LaGaO3/PbTi0.25Ge0.75O3 on CaZrO3(001) | an ML model of a dielectric-dependent hybrid + spin-orbit coupling (remark: this method failed a lab check) | barrier height for holes going from the first layer to the second layer -0.99 eV
ZrTe3(10-1) [P21/m]/CaF2(110) [Fm-3m] interface | ML-r2SCAN+rVV10 (remark: this method failed a lab check) | ideal work of separation (W_sep) 0.27 J/m2
tetragonal dimanganese trioxide (P4/nmm) | ML-r2SCAN+U, with HSE06's ε∞ | static relative permittivity 12.7
rhombohedral MnAlVFe8Si5 (R-3m) | ML-DFT (r2SCAN) | estimated bandgap energy 0.00 eV
Sn(100) on a zircon-structured ZrSiO4(101) substrate | ML-r2SCAN+rVV10 with HSE06 band edges | Schottky barrier to the conduction band 2.75 eV
MgV3Cl8 (P-3m1), (0001) surface | ML-r2SCAN+U+rVV10 | surface energy σ 0.12 J/m2
Ag2SiP2 (I-42d), (110) surface | ML-r2SCAN+rVV10 | surface energy σ 0.91 J/m2
triclinic NaLiS3 (P-1) | ML-hybrid DFT (HSE06) | electronic dielectric constant 4.29
Y3Cr2N6 (I4/mmm), N migration by the vacancy mechanism, path: the easiest | ML-r2SCAN on a learned potential's paths | migration energy barrier 1.01 eV
Ba3GeO(010) [Pnma]/TmAu(111) [Pm-3m] interface | ML-r2SCAN+rVV10 (remark: this method failed a lab check) | ideal work of separation (W_sep) 1.67 J/m2
orthorhombic Sb16Se21S3 (Pna21) | ML-r2SCAN+D4 | estimated bandgap energy 1.20 eV
TmSc3O6 (Ia-3) | ML-DFT (r2SCAN) | electronic contribution to the dielectric constant from r2SCAN 4.17
Zr(0001) on a rock salt-structured LiCl(001) substrate | ML-r2SCAN+rVV10 with HSE06 band edges | Schottky barrier to the conduction band 2.83 eV
RbNdSe2(0001) [R-3m] grown on Si3N4(10-10) [P63/m] | ML-r2SCAN+rVV10 with HSE06 band edges (remark: 4f levels left out) | barrier height for holes going from the film to the substrate 2.71 eV
Hg-doped Mo at 550 K | ML-DFT (r2SCAN) | Gibbs free energy of grain boundary segregation -1.29 eV
tetragonal CuSn (I-4m2), interstitial tin (Sn(i)) diffusion, path: the easiest | ML-r2SCAN on a learned potential's paths | migration energy barrier 0.10 eV